Surrogate-model predictions

surrogate HSE06 gives the nearest-neighbour configuration of B substituting for Sn and N at an interstitial site in alpha-SnO (P4/nmm) (remark: shallow levels aren't counted) an energy of the +2/+1 transition above the valence band top of 0.06 eV.
surrogate HSE06 gives the Nb_Zn substitutional defect with a single Zn vacancy as its nearest neighbour in wurtzite ZnO a fixed-charge binding energy for Nb_Zn(+3) + v_Zn(-1) → Nb_Zn–v_Zn(+2) of 2.22 eV.
ML-HSE06 gives fluorine at an oxygen site next to a Sc_La substitution in A-La2O3 a binding energy of the neutral pair of 0.33 eV.
estimated HSE06 gives Ge on W's site next to Sr on W's site in 2H-WSe2 (remark: shallow levels aren't counted) a transition level above valence band (-2/-3) of 1.44 eV.
ML-estimated HSE06 predicts that Nb on Al's site next to Sr on Al's site in α-Al2O3 (R-3c) has a binding energy (positive if they attract) (Nb_Al(0) + Sr_Al(-1) → Nb_Al–Sr_Al(-1)) of 0.25 eV.
ML-predicted r2SCAN predicts that Ba_Rh with a neighbouring V_Rh in Rh (fcc) has a hopping barrier for long-range diffusion of 2.32 eV.
surrogate HSE06 gives an interstitial vanadium atom neighboring Bi at a substitutional site in Ge (remark: shallow levels aren't counted) a (+1/0) charge transition level above the VBM of 0.59 eV.
surrogate HSE06 gives C on N's site next to La on B's site in h-BN (P63/mmc) an energy lowering upon pairing, C_N(-1) + La_B(0) → C_N–La_B(-1) of 0.24 eV.
estimated HSE06 gives the Se_C substitutional defect next to the N_C substitutional defect in C (Fd-3m) (remark: shallow levels aren't counted) a location of ε(+1/0) above the valence band edge of 4.16 eV.
estimated HSE06 predicts that one Al atom in place of a host Si atom in the first coordination shell of substitutional Mg on the C site in 4H-SiC (P63mc) has a binding energy evaluated at the conduction band's bottom of -1.49 eV.
ML-estimated HSE06 predicts that C_P with a neighbouring V_P carrying total charge 0 in InP (zinc-blende) has an activation energy for migration of 2.33 eV.
estimated HSE06 gives one Hf atom in place of a host Sn atom in the first coordination shell of the Mn interstitial in cassiterite (SnO2) (remark: shallow levels aren't counted) a +1/0 level relative to the VBM of 2.75 eV.